Surrogate-model predictions

{"compound": "P-3m1 NiTe2(0001) on P-4m2 InGaAs2(100) [zincblende (110)]", "method": "ML-estimated r²SCAN+rVV10", "remark": "this method failed a lab check: work of separation", "work of interfacial separation [J/m²]": 0.43}